{"formula": "Si-Ba-Y-O glass (cation ratio Si:Ba:Y = 71:23:6)", "xc": "ML-r2SCAN", "remark": "a learned potential made the glass", "formation energy E_f [eV atom⁻¹]": -3.1}
{"formula": "Si-Sr-La-O glass (cation ratio Si:Sr:La = 51:28:21)", "xc": "ML-r2SCAN", "remark": "a learned potential made the glass", "formation energy E_f [eV atom⁻¹]": -3.3}
{"formula": "germanium-silicon-antimony-sulfur glass (17 at.% Ge, 17 at.% Si, 6 at.% Sb and 60 at.% S)", "xc": "ML-r2SCAN+D3", "remark": "a learned potential made the glass", "formation energy E_f [eV atom⁻¹]": -0.4}
{"formula": "Si-Mg-Ti-O glass (cation ratio Si:Mg:Ti = 75:18:7)", "xc": "ML-r2SCAN", "remark": "a learned potential made the glass", "formation energy E_f [eV atom⁻¹]": -2.9}